Output of a DFT surrogate for possibly hypothetical materials (not simulated directly):

Compound; Theory; Remark; Work of separation W_sep without relaxation [J/m²]
Nb3Cu on amorphous HfO2; ML-DFT (r2SCAN); a learned potential made the glass; 2.58
amorphous ZrO2/Ag3Y interface; ML-DFT (r2SCAN); a learned potential made the glass; 2.41
amorphous Al2O3/crystalline Ta3Pt interface; ML-DFT (r2SCAN); a learned potential made the glass; 3.25
amorphous Al2O3/Au3Ba interface, with 2 O/nm² at the interface; ML-DFT (r2SCAN); a learned potential made the glass; 1.70
amorphous HfSiO4/crystalline PtTc interface, with 2 O/nm² at the interface; ML-DFT (r2SCAN); a learned potential made the glass; 1.24
amorphous HfO2/OsPt interface; ML-DFT (r2SCAN); a learned potential made the glass; 1.75
amorphous Al2O3/MnW interface; ML-DFT (r2SCAN); a learned potential made the glass; 2.53
Sc3Si on amorphous HfO2; ML-DFT (r2SCAN); a learned potential made the glass; 3.92
amorphous Al2O3/Ir3N interface; ML-DFT (r2SCAN); a learned potential made the glass; 1.41
amorphous ZrO2/crystalline Ir3Cu interface, with 2 O/nm² at the interface; ML-DFT (r2SCAN); a learned potential made the glass; 1.78
amorphous Al2O3/crystalline Nb3HfC4 interface, with 4.5 O/nm² at the interface; ML-DFT (r2SCAN); a learned potential made the glass; 2.49
amorphous ZrO2/CuSn interface; ML-DFT (r2SCAN); a learned potential made the glass; 0.38
Zn3Y on amorphous Al2O3; ML-DFT (r2SCAN); a learned potential made the glass; 2.03
amorphous HfSiO4/Ga3Ti interface; ML-DFT (r2SCAN); a learned potential made the glass; 0.57
largely disordered La3Cu on amorphous Al2O3; ML-DFT (r2SCAN); a learned potential made the glass; 3.76
amorphous ZrO2/crystalline ZrW interface, with 7 O/nm² at the interface; ML-DFT (r2SCAN); a learned potential made the glass; 3.40